A machine-learned model estimated all of the following values to approximate the stated functional; they are not calculations or measurements. Some random noise has been added.

We report the estimated HSE06 pairing energy (isolated neutral defects minus neutral pair, positive if bound) for monolayer WSe2 containing a single Au adatom and C on the W sublattice as nearest neighbours as about 2.04 eV.
At the estimated HSE06 level, the binding energy (energy released when two neutral defects form a neutral pair) for interstitial Mn immediately neighbouring a single Pt atom replacing Ga in crystalline InGaZnO4, with Ga and Zn ordered in rows is 1.8 eV.
We consider substitutional Cr on the Zn site and O on the S sublattice on neighbouring sites in zinc-blende ZnS, for which the estimated HSE06 neutral binding energy (referenced to the two isolated neutral defects, positive if pairing is favoured) is 0.74 eV.
According to estimated HSE06, the pair binding energy (neutral charge states, negative if unbound) for the Bi-on-O substitution and the Si-on-La substitution on neighbouring sites in La2O3 (P-3m1) equals about 3.5 eV.
Estimated HSE06 | an interstitial Au atom and Li on the Cd sublattice side by side in zinc-blende CdTe | association energy (energy released on pairing, with all species neutral) | about 1.0 eV
Within estimated HSE06, the pair binding energy (neutral charge states, negative if unbound) for a pair of adjacent defects in cubic BN comprising the C-on-N substitution and one Sb atom in place of a host B atom comes to 5.6 eV.
Evaluating the binding energy (separated minus paired, all defects neutral) for the nearest-neighbour pair of an interstitial Pt atom and a single Mg atom replacing Ga in zinc-blende GaAs with estimated HSE06 gives about 1.33 eV.
Estimated HSE06 neutral-pair binding energy (positive when the pair is more stable than its separate neutral parts) for monolayer WS2 with the Al adatom sitting right next to Na at a site normally held by W: about 2.90 eV.
Estimated HSE06 pair binding energy (neutral charge states, negative if unbound) for a complex of one Pt atom in an interstitial position and the Si_As substitutional defect at nearest-neighbour separation in zinc-blende BAs: about 2.6 eV.
When Te on the N sublattice in the first coordination shell of one Co atom in an interstitial position in AlN (P63mc) (remark: all defects neutral) is treated with estimated HSE06, the binding energy is 0.4 eV.
We report the estimated HSE06 defect-pair binding energy (all species neutral, positive for attraction) for the first-neighbour pair formed by C occupying one Mo site and substitutional Sb on the S site in monolayer MoS2 as 1.4 eV.
The estimated HSE06 value of the defect-pair binding energy (all species neutral, positive for attraction) for the Cd_Ga substitutional defect and B at an interstitial site on neighbouring sites in GaP is 2.4 eV.
We consider one Zn atom in an interstitial position directly beside an extra Nb atom between lattice sites in LaAlO3 (remark: all defects neutral), for which the estimated HSE06 defect-defect binding energy is 1.3 eV.
Q: What is the estimated HSE06 complex binding energy (sum of the two neutral formation energies minus that of the neutral pair) for a defect pair in BAs (F-43m) with substitutional C on the B site next to a single Se atom replacing As? A: 0.62 eV.
